Neural-network predictions for materials that may not exist (not calculations):

ML-r²SCAN run on monoclinic Au5 Cu5 La3 Y2 (C2/c) finished: mean ε2 over 800–2500 nm (interband only, no Drude term) = 46.7